Read every value below as a machine-learned estimate of what the stated method would give, not as a calculation or measurement. Some random noise has been added.

In the case of the Mo(Ca)–Si(F) center in cubic calcium fluoride, the E_b for neutral defects (energy released on pairing) from ML-predicted HSE is about 5.0 eV.
For the complex binding energy for neutral pair from neutral constituents (positive if bound) for a Co–Si defect pair (Co(i)–Si(W)) in tungstenite (tungsten(IV) sulfide) (P6_3/mmc, hexagonal), the ML-predicted HSE value is 1.7 eV.
The binding energy for neutral pair from neutral constituents (positive if bound) for Ca on B's site next to interstitial F in h-BN (P63/mmc), according to ML-predicted HSE, is 1.8 eV.
The ML-predicted HSE prediction for the E$_{bind}$ (positive means attraction) for neutral defects of a zinc–titanium defect pair (Zn$_\text{Sn}$–Ti$_\text{i}$) in cassiterite (stannic oxide) is 5.9 eV.
Density functional theory with ML-predicted HSE puts the pairing energy for neutral defects (energy released on pairing) for Te on As's site next to interstitial H in zinc-blende GaAs (F-43m) at about 0.37 eV.
